Estimated by a model fitted to DFT

| crystal | functional | remark | ideal work of separation [J/m^2] |
|---|---|---|---|
| Fm-3m TaC(100) on P6/mmm HfB2(0001) | ML-estimated r2SCAN+rVV10 | - | 4.23 |
| P-3m1 SiTe2(10-10) on Fm-3m Pt(100) | ML-estimated r2SCAN+rVV10 | - | 2.92 |
| L12 NbIr3(100)/hexagonal MnAs(10-10) junction | ML-estimated r2SCAN+rVV10 | - | 3.34 |
| tetragonal Mo5Ge3(110)/α-V2C(110) junction | ML-estimated r2SCAN+rVV10 | - | 4.99 |
| cubic ZrN(100)/cubic KBr(100) junction | ML-estimated r2SCAN+rVV10 | this method failed a lab check: work of separation | 0.45 |
| hexagonal ZrB2(0001)/PbFCl-type NdSF(001) junction | ML-estimated r2SCAN+rVV10 | this method failed a lab check: work of separation | 2.48 |
| AlB2-type ThNi2(0001)/hexagonal Hf(0001) junction | ML-estimated r2SCAN+rVV10 | - | 4.83 |
| C40 NbGe2(0001)/hexagonal CuS(0001) junction | ML-estimated r2SCAN+rVV10 | - | 1.86 |
| Im-3m Li(111) on F-43m SiC(110) | ML-estimated r2SCAN+rVV10 | this method failed a lab check: work of separation | 2.8 |
| cubic HfRu(100)/cubic Ir(110) junction | ML-estimated r2SCAN+rVV10 | - | 6.02 |
| orthorhombic Cu3Ge(100)/trigonal SrSb2O6(11-20) junction | ML-estimated r2SCAN+rVV10 | this method failed a lab check: work of separation | 1.41 |
| fcc Ni(100)/cubic Rb2SnCl6(100) junction | ML-estimated r2SCAN+rVV10 | this method failed a lab check: work of separation | 0.4 |
| R3m Ga3PO7(11-20) on I4/mmm Rb2CaH4(001) | ML-estimated r2SCAN+rVV10 | - | 1.38 |
| cubic MgPd(100)/tetragonal Zr5Te4(110) junction | ML-estimated r2SCAN+rVV10 | - | 1.93 |
| cubic GaP(110)/orthorhombic perovskite NaMgF3(001) junction | ML-estimated r2SCAN+rVV10 | - | 0.81 |
| Zn(0001)/Ta-terminated TaB2(0001) interface | ML-estimated r2SCAN+rVV10 | this method has passed no lab check, and failed one on pairs that react | 3.36 |
| orthorhombic Cr3C2(001)/TaN(10-11) (P-6m2) junction | ML-estimated r2SCAN+rVV10 | - | 4.87 |
| B2 VTc(111)/hexagonal Ru7B3(0001) junction | ML-estimated r2SCAN+rVV10 | - | 5.54 |
| orthorhombic NbB(001)/hexagonal La10Si8O3(10-10) junction | ML-estimated r2SCAN+rVV10 | - | 2.83 |
| monoclinic Pt3Si(10-1)/tetragonal PaAs2(001) junction | ML-estimated r2SCAN+rVV10 | - | 2.11 |
| I4/mmm MoSi2(110) on R-3 BiI3(0001) | ML-estimated r2SCAN+rVV10 | this method failed a lab check: work of separation | 1.06 |
| P-62m Pd2Ge(11-21) on R-3m LiCoO2(0001) | ML-estimated r2SCAN+rVV10 | this method failed a lab check: work of separation | 1.02 |
| cubic RuGe(100)/cubic Lu2Ti2O7(100) junction | ML-estimated r2SCAN+rVV10 | - | 0.96 |
| P63/mcm Zr5Al3C(10-10) on R-3m Ba3V2O8(01-12) | ML-estimated r2SCAN+rVV10 | this method failed a lab check: work of separation | 0.96 |